Machine-learning estimates, not calculations

estimated r2SCAN+rVV10 gives Fm-3m Ni(100) on Ia-3 Sc2O3(100) (remark: this method failed a lab check: work of separation) a work of separation of 1.44 J/m^2.
estimated r2SCAN+rVV10 predicts that K2S3(010) [Cmc21] on GeO2(10-11) [P3121] has a work of separation of 0.88 J/m^2.
estimated r2SCAN+rVV10 gives the molybdenum disilicide-structured MoSi2(110)–Ni(111) interface (remark: this method has passed no lab check, and failed one on pairs that react) a work of separation of 4.37 J/m^2.
estimated r2SCAN+rVV10 gives CdSe(10-10) [P63mc] on Rb2HgO2(110) [I4/mmm] a work of separation of 0.46 J/m^2.
estimated r2SCAN+rVV10 gives Ru(10-11) [P63/mmc] on CaO(100) [Fm-3m] (remark: this method failed a lab check: work of separation) a work of separation of 1.11 J/m^2.
estimated r2SCAN+rVV10 gives MgAg(111) [Pm-3m] on CdBr2(0001) [P63mc] [4H polytype] (remark: this method failed a lab check: work of separation) a work of separation of 0.33 J/m^2.
estimated r2SCAN+rVV10 gives the Hf-terminated aluminium diboride-structured HfB2(0001)–Pd(111) interface (remark: this method has passed no lab check, and failed one on pairs that react) a work of separation of 5.7 J/m^2.
estimated r2SCAN+rVV10 gives CoB(001) [Pnma] on MoP2(010) [Cmc21] a work of separation of 3.67 J/m^2.
estimated r2SCAN+rVV10 gives Ti2GaC(0001) [P63/mmc] on SnTe(111) [Fm-3m] (remark: this method failed a lab check: work of separation) a work of separation of 2.98 J/m^2.
estimated r2SCAN+rVV10 predicts that Ru(0001) [P63/mmc] on LiC(011) [Immm] (remark: this method failed a lab check: work of separation) has a work of separation of 2.21 J/m^2.
estimated r2SCAN+rVV10 gives TbAs(100) [Fm-3m] on PdTe2(0001) [P-3m1] a work of separation of 0.67 J/m^2.
estimated r2SCAN+rVV10 gives ScSb(100) [Fm-3m] on YRh2(100) [Fd-3m] a work of separation of 2.19 J/m^2.
estimated r2SCAN+rVV10 predicts that TaSi2(10-11) [P6422] on CdS(10-10) [P63mc] (remark: this method failed a lab check: work of separation) has a work of separation of 1.12 J/m^2.
estimated r2SCAN+rVV10 gives the α-MoB-structured WB(110)–Sr(001) interface (remark: this method has passed no lab check, and failed one on pairs that react) a work of separation of 1.94 J/m^2.
estimated r2SCAN+rVV10 gives Zn(0001) [P63/mmc] on BaI2(101) [Pnma] (remark: this method failed a lab check: work of separation) a work of separation of 0.25 J/m^2.
estimated r2SCAN+rVV10 predicts that Ni5Ge3(100) [C2] on TiRe(110) [Pm-3m] has a work of separation of 4.46 J/m^2.
estimated r2SCAN+rVV10 predicts that CdTe(100) [F-43m] on BaTiO3(100) [Amm2] has a work of separation of 0.59 J/m^2.
estimated r2SCAN+rVV10 gives LaRu2(100) [Fd-3m] on Ni2In3(0001) [P-3m1] a work of separation of 2.66 J/m^2.
estimated r2SCAN+rVV10 predicts that Fm-3m Au(100) on P4/nmm SrHBr(001) (remark: this method failed a lab check: work of separation) has a work of separation of 0.45 J/m^2.
estimated r2SCAN+rVV10 gives P63/mmc Mo2GaC(0001) on P63mc CdS(0001)A (remark: this method failed a lab check: work of separation) a work of separation of 2.65 J/m^2.
estimated r2SCAN+rVV10 gives Ni3Si(111) [Pm-3m] on ThSe2(101) [Pnma] (remark: this method failed a lab check: work of separation) a work of separation of 1.69 J/m^2.
estimated r2SCAN+rVV10 predicts that Rb2O(111) [Fm-3m] on InSb(111)A [F-43m] has a work of separation of 0.87 J/m^2.
estimated r2SCAN+rVV10 gives YMg(100) [Pm-3m] on Ag(100) [Fm-3m] a work of separation of 2.12 J/m^2.
estimated r2SCAN+rVV10 predicts that P63/mmc Zr(10-11) on Fd-3m NdMg2(111) has a work of separation of 2.42 J/m^2.